ZnGaSbSe [R3m, #160], antimony vacancy (VSb) by ML-r2SCAN with HSE06 band edges (remark: further charges may be stable) -> (0/−1) charge transition level above the VBM 0.31 eV
Ge₂SiO₆ [C2/c, #15], manganese dopant on a silicon site (MnSi) by ML-DD-RSH-CAM (remark: further charges may be stable) -> (0/−1) charge transition level above the VBM 4.72 eV
ZnAlON [Pmc2₁, #26], magnesium dopant on an aluminum site (MgAl) by ML-DFT-HSE06 (remark: further charges may be stable) -> (0/−1) charge transition level above the VBM 0.77 eV
NaCaSiO₃(OH) [P2₁, #4], lithium dopant on a calcium site (LiCa) by ML-DFT-HSE06 (remark: further charges may be stable) -> (0/−1) charge transition level above the VBM 1.01 eV
KAu(IO₃)₄ [P1, #1], hydrogen in an interstitial position (Hᵢ) by ML-DFT-HSE06 (remark: further charges may be stable) -> (0/−1) charge transition level above the VBM 2.99 eV
Ag2CdSiSe2S2 [C2], O on S's site by ML-DFT-HSE06 (remark: further charges may be stable) -> (0/−1) charge transition level above the VBM 1.84 eV
In₂SnSe₅ [P1, #1], silicon dopant on an indium site (SiIn) by ML-r2SCAN+rVV10 with HSE06 band edges (remark: further charges may be stable) -> (0/−1) charge transition level above the VBM 1.57 eV
ZrPtSi [F-43m, #216], platinum antisite on the silicon site (PtSi) by ML-r2SCAN+rVV10 with HSE06 band edges (remark: further charges may be stable) -> (0/−1) charge transition level above the VBM 1.04 eV
Cs2Te2 [Pbam], Cs on Te's site by ML-r2SCAN+rVV10 with HSE06 band edges (remark: further charges may be stable) -> (0/−1) charge transition level above the VBM 0.86 eV
CuZn3InS5 [P1], Ca on In's site by ML-r2SCAN with HSE06 band edges (remark: further charges may be stable) -> (0/−1) charge transition level above the VBM 0.24 eV
ordered ZnSn₀.₅Si₀.₅P₂ [I-4, #82], carbon dopant on a phosphorus site (CP) by ML-DD-RSH-CAM (remark: further charges may be stable) -> (0/−1) charge transition level above the VBM 0.05 eV
MgTa2Ir3Sb3 [Cc], Ge on Sb's site by ML-r2SCAN with HSE06 band edges (remark: further charges may be stable) -> (0/−1) charge transition level above the VBM 0.03 eV
InGa₂As₃ [Cc, #9], arsenic antisite on the indium site (AsIn) by ML-DD-RSH-CAM (remark: further charges may be stable) -> (0/−1) charge transition level above the VBM 1.51 eV
Si(SO3)2 [Pnna], N on O's site by ML-DFT-HSE06 (remark: further charges may be stable) -> (0/−1) charge transition level above the VBM 2.47 eV
BeSnP₂ [I-42d, #122], promethium dopant on a tin site (PmSn) by ML-DFT-HSE06 (remark: further charges may be stable; 4f levels left out) -> (0/−1) charge transition level above the VBM 0.14 eV
LaAs₂ [P2₁/c, #14], nitrogen dopant on an arsenic site (NAs) by ML-r2SCAN+rVV10 with HSE06 band edges (remark: further charges may be stable) -> (0/−1) charge transition level above the VBM 0.34 eV
BaGeTeO6 [P312], Sn on Te's site by ML-DFT-HSE06 (remark: further charges may be stable) -> (0/−1) charge transition level above the VBM 1.58 eV
MgZn₂N₂ [P-3m1, #164], copper dopant on a magnesium site (CuMg) by ML-DD-RSH-CAM (remark: further charges may be stable) -> (0/−1) charge transition level above the VBM 1.00 eV
Pt₂GaSe₅F [P2₁/m, #11], platinum vacancy (VPt) by ML-DFT-HSE06 (remark: further charges may be stable) -> (0/−1) charge transition level above the VBM 0.70 eV
Al2GeSe4 [P-3m1], Ga on Ge's site by ML-DFT-HSE06 (remark: further charges may be stable) -> (0/−1) charge transition level above the VBM 0.71 eV
AlSeO₃ [P-1, #2], nitrogen dopant on an oxygen site (NO) by ML-DFT-HSE06 (remark: further charges may be stable) -> (0/−1) charge transition level above the VBM 1.97 eV
SrBi₂Nb₂O₉ [Cmc2₁, #36], vanadium dopant on a niobium site by ML-r2SCAN with HSE06 band edges (remark: further charges may be stable) -> (0/−1) charge transition level above the VBM 2.45 eV
orthorhombic Al₂Mo₃O₁₂, nitrogen dopant on an oxygen site (NO) by ML-r2SCAN with HSE06 band edges (remark: further charges may be stable) -> (0/−1) charge transition level above the VBM 2.49 eV
ordered MgSn₀.₅Ge₀.₅P₂ [I-4, #82], gallium dopant on a germanium site (GaGe) by ML-r2SCAN with HSE06 band edges (remark: further charges may be stable) -> (0/−1) charge transition level above the VBM 0.17 eV